Estimated by a model fitted to DFT

Within surrogate HSE06, vacancy-mediated Nb_Si (V_Si partner) with charge +1 in SiC (space group P63mc) (4H) is found to have a diffusion barrier of 6.27 eV.
A complex of the W-on-Hf substitution and Ti on the Hf sublattice at nearest-neighbour separation in HfO2 (space group Pca21) was studied in surrogate HSE06 (remark: shallow levels aren't counted), where its thermodynamic charge transition level (+2/+1) from the valence band equals 3.1 eV.